titanium nitride (001) coating on bismuth oxide (−101); ML-r2SCAN+rVV10 with HSE06 band edges; electron barrier 0.72 eV
cobalt(0001) coating on strontium fluoride (110); ML-r2SCAN+rVV10 with HSE06 band edges; electron barrier 3.85 eV
strontium(111) coating on β-gallia-type gallium oxide (010); ML-r2SCAN+rVV10 with HSE06 band edges; electron barrier 0.38 eV
scandium trialuminide (111) coating on lanthanum scandate (001); ML-r2SCAN+rVV10 with HSE06 band edges; electron barrier 1.80 eV
Rh(001) on LaScO3(010) (orthorhombic perovskite structure); ML-r2SCAN+rVV10 with HSE06 band edges; electron barrier 3.37 eV
chromium(110) coating on bismuth oxychloride (001); ML-r2SCAN+rVV10 with HSE06 band edges; electron barrier -0.05 eV
magnesium(0001) coating on Ca-terminated calcium zirconate (010); ML-r2SCAN+rVV10 with HSE06 band edges; electron barrier 1.13 eV
cobalt(0001) coating on lead(II) oxide (001); ML-r2SCAN+rVV10 with HSE06 band edges; electron barrier 0.64 eV
tantalum(110) coating on yttrium disilicate (110); ML-r2SCAN+rVV10 with HSE06 band edges; electron barrier 1.84 eV
gold(111) coating on SrO-terminated strontium titanate (001); ML-r2SCAN+rVV10 with HSE06 band edges; electron barrier 2.28 eV
Sn(100) on In2O3(01−12) (corundum structure); ML-r2SCAN+rVV10 with HSE06 band edges; electron barrier -0.35 eV
tungsten(110) coating on yttrium phosphate (100); ML-r2SCAN+rVV10 with HSE06 band edges; electron barrier 3.44 eV